Estimated by a model fitted to DFT

Crystal & Symmetry & Case & Functional & Remark & Result \\
\hline
rutile TiO2 & P42/mnm & I on O's site next to N on O's site & surrogate HSE & - & pairing energy for (I_O-N_O)⁸⁺ formed from I_O⁺ + N_O⁷⁺ (energy cost of separating the pair) 0 eV \\
zinc-blende SiGe & - & complex of a substitutional Bi impurity at the Si site and a substitutional N impurity at the Ge site, ordered alloy structure & surrogate HSE & - & pairing energy for (Bi_Si-N_Ge)⁰ formed from Bi_Si⁺ + N_Ge⁻ (energy cost of separating the pair) 1.52 eV \\
hexagonal boron nitride & - & complex of a substitutional Nb impurity at the B site and a substitutional S impurity at the N site & surrogate HSE & shallow levels aren't counted & (2+/+) defect level above the top of the valence band 1.41 eV \\
polar orthorhombic hafnium(IV) oxide & Pca2₁ & complex of a substitutional In impurity at the Hf site and a substitutional Ta impurity at the Hf site & estimated HSE & shallow levels aren't counted & (5−/6−) defect level above the top of the valence band 5.82 eV \\
rutile tin(IV) oxide & P4₂/mnm & complex of a substitutional C impurity at the Sn site and a substitutional F impurity at the O site & estimated HSE & - & pairing energy for (C_Sn-F_O)²⁺ formed from C_Sn⁺ + F_O⁺ (energy cost of separating the pair) 0.7 eV \\
zinc-blende GaP & F-43m & vacancy of P next to interstitial Na & surrogate HSE & - & pairing energy for neutral pair from neutral constituents (energy cost of separating the pair) 2.12 eV \\
theta-aluminum(III) oxide & C2/m & complex of a substitutional Ta impurity at the Al site and interstitial Co & ML-predicted HSE & - & pairing energy for p-type limit, EF = Ev (energy cost of separating the pair) -1.78 eV \\
ZB gallium monoarsenide & - & complex of a substitutional C impurity at the Ga site and interstitial Li & estimated HSE & - & pairing energy for (C_Ga-Liᵢ)²⁺ formed from C_Ga⁺ + Liᵢ⁺ (energy cost of separating the pair) -0.2 eV \\
hexagonal carborundum (SiC) & P6₃mc & Au–vacancy pair moving on the Si sublattice, 4H, q = 0 & ML-estimated r²SCAN & - & migration barrier 4.06 eV \\
2H-aluminium nitride & - & complex of a substitutional La impurity at the Al site and a substitutional O impurity at the N site & ML-estimated HSE & - & pairing energy for neutral pair from neutral constituents (energy cost of separating the pair) 1.12 eV \\
diamond cubic elemental silicon & - & complex of In on a lattice site and interstitial Cl & estimated HSE & - & pairing energy for n-type limit, EF = Ec (energy cost of separating the pair) 0.66 eV \\
monoclinic ZrO2 & P21/c & Ba on Zr's site next to Fe on Zr's site & ML-HSE & - & pairing energy for neutral pair from neutral constituents (energy cost of separating the pair) 1.13 eV \\